Output of a DFT surrogate (not calculations):

interface of CdMgS (Cd fraction 0.25) with In0.1875Al0.5Ga0.3125P0.1875Sb0.8125, strained to GaAs (001) by ML-HSE06+SOC (remark: this method failed a lab check) → VBO (Cd0.25Mg0.75S − In0.1875Al0.5Ga0.3125P0.1875Sb0.8125) -2.49 eV
MoTe2(0001) (P6_3/mmc) on CaBr2(100) (Pnnm) by ML-r2SCAN+rVV10 (remark: this method failed a lab check) → interface separation energy 0.14 J/m^2
Ti2HgO (10-14) (R-3m, #166) by ML-r2SCAN → work function Φ 3.77 eV
P4/nmm TaMoN(001) on P42/mnm MgF2(110) by ML-r2SCAN+rVV10 with HSE06 band edges (remark: this method failed a lab check) → electron barrier height 1.90 eV
VCoSi on GaN(10-10) by ML-r2SCAN with HSE06 band edges (remark: this method failed a lab check) → electron barrier height 0.82 eV
Y5AlSe4 (I4/m, #87) by ML-r2SCAN → G 44.5 GPa
interface of Sr0.5Pb0.5TiO3 with Ca0.5Pb0.5SnO3, strained to KTaO3 (001) by an ML model of a dielectric-dependent hybrid+SOC (remark: this method failed a lab check) → VBO (Sr0.5Pb0.5TiO3 − Ca0.5Pb0.5SnO3) 0.32 eV
KTi9FeSi3O25 (P-1, #2) by ML-r2SCAN → electronic dielectric permittivity εel (r2SCAN meta-GGA) 4.76
C13H11N3O3S (C2, #5) by ML-HSE06 → predicted band-gap energy 3.37 eV
a-Ta0.78Al0.14W0.08O2.4 by ML-r2SCAN with HSE06's shift (remark: a learned potential made the glass; this method failed a lab check) → predicted optical gap E_opt from Tauc extrapolation 4.47 eV
Cu2HgGeS4(110) (I-42m) deposited on PbI2(0001) (P6_3mc) [4H polytype] by ML-r2SCAN+rVV10 with HSE06 band edges → VBO (Cu2HgGeS4 − PbI2) 0.82 eV
Sr19TiP3N8 (Pmm2, #25) by ML-r2SCAN → electrical resistivity at 300 K 60 micro-ohm cm